# ML estimates (not first-principles results)

With ML-r2SCAN with HSE06's shift, we obtain for amorphous BiSe (atomic ratio Bi:Se = 44:56) (remark: a learned potential made the glass; this method failed a lab check) an estimated Tauc bandgap Eg of 1.32 eV.

Calculations on amorphous AlTeSe (atomic ratio Al:Te:Se = 9:19:72) with ML-r2SCAN with HSE06's shift (remark: a learned potential made the glass; this method failed a lab check) yield an estimated Tauc bandgap Eg of 1.01 eV.

With ML-r2SCAN with HSE06's shift, we obtain for amorphous SbTeSe (atomic ratio Sb:Te:Se = 28:58:14) (remark: a learned potential made the glass; this method failed a lab check) an estimated Tauc bandgap Eg of 0.63 eV.

Calculations on amorphous Ta–Hf–Zr–Nb–O (18.2 at.% Ta, 6.6 at.% Hf, 2.7 at.% Zr, 2.4 at.% Nb and 70.1 at.% O) with ML-r2SCAN with HSE06's shift (remark: a learned potential made the glass; this method failed a lab check) yield an estimated Tauc bandgap Eg of 4.60 eV.